C26H20B2F8N8Pd (P-1) by ML-r2SCAN+rVV10 shifted to the HSE06 gap => E_onset (direct absorption, α = 1/μm) 3.6 eV
RbAlTe2 (Fddd) by ML-r2SCAN+rVV10 shifted to the HSE06 gap => E_onset (direct absorption, α = 1/μm) 3.3 eV
SrO2 (Pnma) by ML-r2SCAN shifted to the HSE06 gap => E_onset (direct absorption, α = 1/μm) 4.9 eV
F6LiPbRb (P-31c) by ML-r2SCAN+rVV10 shifted to the HSE06 gap => E_onset (direct absorption, α = 1/μm) 5.9 eV
Ca3C3Se (P-6m2) by ML-r2SCAN shifted to the HSE06 gap => E_onset (direct absorption, α = 1/μm) 2.6 eV
F6Li2Zn (Pnnm) by ML-r2SCAN shifted to the HSE06 gap => E_onset (direct absorption, α = 1/μm) 2.7 eV
AsKO5Sn (C2) by ML-r2SCAN shifted to the HSE06 gap => E_onset (direct absorption, α = 1/μm) 4.6 eV
Ca3O12Sn4Sr (Pm) by ML-r2SCAN shifted to the HSE06 gap => E_onset (direct absorption, α = 1/μm) 4.4 eV
CaFeH6Ru (F-43m) by ML-r2SCAN shifted to the HSE06 gap => E_onset (direct absorption, α = 1/μm) 2.8 eV
BeI4Sr (I41/amd) by ML-r2SCAN+rVV10 shifted to the HSE06 gap => E_onset (direct absorption, α = 1/μm) 5.0 eV
Mg2CuGeMo3O14 (P21/c) by ML-r2SCAN shifted to the HSE06 gap => E_onset (direct absorption, α = 1/μm) 4.1 eV
O4PbZn2 (Imma) by ML-r2SCAN shifted to the HSE06 gap => E_onset (direct absorption, α = 1/μm) 2.6 eV
B12H12Ir (P212121) by ML-r2SCAN+rVV10 shifted to the HSE06 gap => E_onset (direct absorption, α = 1/μm) 2.5 eV
Cs2MgI2Br2 (I4/mmm) by ML-r2SCAN shifted to the HSE06 gap => E_onset (direct absorption, α = 1/μm) 4.6 eV
AsCdCo2O16U4 (Cm) by ML-r2SCAN+U shifted to the HSE06 gap => E_onset (direct absorption, α = 1/μm) 2.9 eV
Li3Lu2NiBi3P12O40 (C2) by ML-r2SCAN+U shifted to the HSE06 gap => E_onset (direct absorption, α = 1/μm) 5.6 eV